Ni6AgNb in P4/mmm by ML-r2SCAN meta-GGA => transverse sound speed 2.90 km/s
La5Bi5Se2S3O10 in Imm2 by ML-r2SCAN meta-GGA => transverse sound speed 2.18 km/s
BaNd2In2O7 in P4_2/mnm by ML-r2SCAN meta-GGA => transverse sound speed 2.89 km/s
ordered Hf0.75Zr0.25P in Fmmm by ML-r2SCAN meta-GGA => transverse sound speed 3.18 km/s
Ca6Al2VO15 in P21/c by ML-r2SCAN meta-GGA => transverse sound speed 4.36 km/s
Sc2Ni3Au4 in Fmmm by ML-r2SCAN meta-GGA => transverse sound speed 2.01 km/s
NaSc3Bi3S7N in F-43m by ML-r2SCAN+rVV10 => transverse sound speed 1.87 km/s
Nb2GeSe2S4 in C2/m by ML-r2SCAN+rVV10 => transverse sound speed 2.23 km/s
Sr2Cu3IrGe4 in P-4m2 by ML-r2SCAN meta-GGA => transverse sound speed 2.21 km/s
Rb2AcScBe12Sn2O19 in P-1 by ML-r2SCAN meta-GGA => transverse sound speed 3.86 km/s
Mn8C3Se4O in R-3m by ML-r2SCAN meta-GGA => transverse sound speed 2.86 km/s
SbFe2IrO8 in Cmmm by ML-r2SCAN meta-GGA => transverse sound speed 3.69 km/s
Sr2MgN2 in P2_1/m by ML-r2SCAN+rVV10 => transverse sound speed 2.89 km/s
NiFeSi2O6 in P6_3mc by ML-r2SCAN+U => transverse sound speed 3.90 km/s
O3Sn2 in Cc by ML-r2SCAN+rVV10 => transverse sound speed 2.40 km/s
Au3Cr2 in I4/mmm by ML-r2SCAN meta-GGA => transverse sound speed 1.67 km/s